Machine-learning estimates, not calculations

| Formula | Theory | Remark | Work of separation [J/m²] |
|---|---|---|---|
| hexagonal WB2(10-12) grown on cubic TiN(100) | ML-estimated r2SCAN+rVV10 | - | 2.6 |
| trigonal Ta2C(0001) grown on tetragonal BaSe3(100) | ML-estimated r2SCAN+rVV10 | this method failed a lab check: work of separation | 3.81 |
| R-3m PtCoO2(0001) on F-43m ZnS(110) | ML-estimated r2SCAN+rVV10 | this method failed a lab check: work of separation | 2.64 |
| cubic ThN(100) grown on orthorhombic ZnSiN2(010) | ML-estimated r2SCAN+rVV10 | this method failed a lab check: work of separation | 2.89 |